# Learned estimates of DFT results for known or invented materials (not calculations)

When the C_{N} defect in SiN2 (Pa-3, no. 205) is calculated with ML-HSE06 (remark: further charges may be stable), the transition level above valence band (0/-1) is 0.99 eV. When the Zn_{i} defect in Li2Zn2S3 (P4_2/nmc, no. 137) is calculated with ML-r2SCAN+rVV10 with HSE06 band edges (remark: further charges may be stable), the transition level above valence band (0/-1) is 3.28 eV. We ran ML-HSE06 on the N_{Te} defect in HgCd7Te8 (F-43m, no. 216) (remark: further charges may be stable) and found that its transition level above valence band (0/-1) is 0.07 eV. When Fe on Ca's site in Ca2SiS4 (Pnma) is calculated with ML-r2SCAN with HSE06 band edges (remark: further charges may be stable), the transition level above valence band (0/-1) is 3.54 eV. When the Ag_{Ga} defect in Ag2GaAlS4 (I-4, no. 82) is calculated with ML-r2SCAN+rVV10 with HSE06 band edges (remark: further charges may be stable), the transition level above valence band (0/-1) is 1.01 eV. We ran ML-DD-RSH-CAM on interstitial H in La2MoO6 (I41/acd) (remark: further charges may be stable) and found that its transition level above valence band (0/-1) is 4.64 eV. We ran ML-HSE06 on the Li_{Hg} defect in Cu2HgSiTe2Se2 (C2, no. 5) (remark: further charges may be stable) and found that its transition level above valence band (0/-1) is 0.04 eV. We ran ML-r2SCAN with HSE06 band edges on Mg on Ga's site in Zn3GaN3 (P2/m) (remark: further charges may be stable) and found that its transition level above valence band (0/-1) is 0.06 eV. When interstitial H in LaMgTiN3 (Pnma) is calculated with ML-r2SCAN with HSE06 band edges (remark: further charges may be stable), the transition level above valence band (0/-1) is 2.16 eV. We ran ML-r2SCAN with HSE06 band edges on Ag vacancy in AgInSiS4 (I-4) (remark: further charges may be stable) and found that its transition level above valence band (0/-1) is 0.41 eV. We ran ML-HSE06 on the V_{Rb} defect in RbNaS2 (P-62m, no. 189) (remark: further charges may be stable) and found that its transition level above valence band (0/-1) is 0.60 eV. We ran ML-HSE06 on the Pr_{Hf} defect in Hf3GeO8 (C222, no. 21) (remark: further charges may be stable; 4f levels left out) and found that its transition level above valence band (0/-1) is 0.82 eV. We ran ML-HSE06 on the C_{As} defect in orthorhombic As2O5 (remark: further charges may be stable) and found that its transition level above valence band (0/-1) is 1.49 eV. We ran ML-HSE06 on the Sn_{Bi} defect in Bi2Se3 (Pnma, no. 62) (remark: further charges may be stable) and found that its transition level above valence band (0/-1) is 0.60 eV. When the Fe_{In} defect in In2Se3 (Cc, no. 9) is calculated with ML-HSE06 (remark: further charges may be stable), the transition level above valence band (0/-1) is 0.76 eV. When W vacancy in WSe2 (P63/mmc) is calculated with ML-r2SCAN+rVV10 with HSE06 band edges (remark: further charges may be stable), the transition level above valence band (0/-1) is 0.51 eV.